Estimates, from a fitted model

# ML-estimated thermal conductivity [W/(m K)]; ML-estimated formation energy [eV per atom]; ML-estimated bulk modulus [GPa]; ML-estimated Debye temperature [K]
Dy3SbO7 (Fm-3m) 1.7 -3.29 170 454
Cs2Cr0.4Fe0.6C5N6O 1.7 -0.30 27 229
SbCrCo2 25 -0.11 170 355
CeAsSe2O 0.9 -1.74 60 228
BaAg2SnTe4 0.48 -0.64 28 142
Ho2Zr2O7 1.9 -3.84 170 516
BiSeN 2.3 0.08 67 192
Dy2Mo4O11 (C2/c) 4.1 -2.64 160 455
Sn0.69In0.31Bi2Te4 0.59 -0.26 36 151